Machine-learning estimates for real and hypothetical materials.

NbIr3 contact on zinc selenide (001)
functional: ML-r2SCAN with HSE06 band edges
remark: this method failed a lab check
electron injection barrier: 1.41 eV

V3Pt on AlGaN2(000-1)
functional: ML-r2SCAN with HSE06 band edges
remark: this method failed a lab check
electron injection barrier: 1.97 eV

ScPt3 contact on AlGaSb2(001)
functional: ML-r2SCAN with HSE06 band edges
remark: this method failed a lab check
electron injection barrier: 0.50 eV

Sc3Si5 contact on aluminum nitride (0001)
functional: ML-r2SCAN with HSE06 band edges
remark: this method failed a lab check
electron injection barrier: 2.65 eV

PtSn on O-terminated diamond(111)
functional: ML-r2SCAN with HSE06 band edges
remark: this method failed a lab check
electron injection barrier: 4.12 eV

Ru2B3 contact on germanium(001)
functional: ML-r2SCAN with HSE06 band edges
remark: this method failed a lab check
electron injection barrier: 0.56 eV

nickel triphosphide contact on 4H-SiC(0001)
functional: ML-r2SCAN with HSE06 band edges
remark: this method failed a lab check
electron injection barrier: 0.73 eV

YSb on Si(111)
functional: ML-r2SCAN with HSE06 band edges
remark: this method failed a lab check
electron injection barrier: 0.39 eV

V3Pt contact on H-terminated diamond(001)
functional: ML-r2SCAN with HSE06 band edges
remark: this method failed a lab check
electron injection barrier: 4.62 eV

Ta2AlC on 6H-SiC(0001)
functional: ML-r2SCAN with HSE06 band edges
remark: this method failed a lab check
electron injection barrier: 0.00 eV

erbium monosilicide contact on gallium nitride (0001)
functional: ML-r2SCAN with HSE06 band edges
remark: this method failed a lab check; 4f levels left out
electron injection barrier: 0.62 eV

titanium hydride contact on InAlP2(110)
functional: ML-r2SCAN with HSE06 band edges
remark: this method failed a lab check
electron injection barrier: 0.86 eV

RhGe on diamond(111)
functional: ML-r2SCAN with HSE06 band edges
remark: this method failed a lab check
electron injection barrier: 4.35 eV

TiGe2 on AlGaN2(000-1)
functional: ML-r2SCAN with HSE06 band edges
remark: this method failed a lab check
electron injection barrier: 1.71 eV

HfMo2 contact on silicon(111), with P segregation
functional: ML-r2SCAN with HSE06 band edges
remark: this method failed a lab check
electron injection barrier: 0.37 eV

Ti3Ga contact on zinc sulfide (110)
functional: ML-r2SCAN with HSE06 band edges
remark: this method failed a lab check
electron injection barrier: 0.99 eV

LaCu2 contact on aluminum arsenide (110)
functional: ML-r2SCAN with HSE06 band edges
remark: this method failed a lab check
electron injection barrier: 0.71 eV

W2B on InAlAs2(001)
functional: ML-r2SCAN with HSE06 band edges
remark: this method failed a lab check
electron injection barrier: 0.58 eV

yttrium monoselenide contact on SiGe(001)
functional: ML-r2SCAN with HSE06 band edges
remark: this method failed a lab check
electron injection barrier: 0.76 eV

Nb3Pb contact on 3C-SiC(110)
functional: ML-r2SCAN with HSE06 band edges
remark: this method failed a lab check
electron injection barrier: 0.40 eV

lanthanum hexaboride contact on gallium nitride (000-1)
functional: ML-r2SCAN with HSE06 band edges
remark: this method failed a lab check
electron injection barrier: 0.98 eV

chromium diphosphide contact on zinc oxide (0001)
functional: ML-r2SCAN with HSE06 band edges
remark: this method failed a lab check
electron injection barrier: -0.13 eV

CoSi2 on 6H-SiC(000-1)
functional: ML-r2SCAN with HSE06 band edges
remark: this method failed a lab check
electron injection barrier: 1.12 eV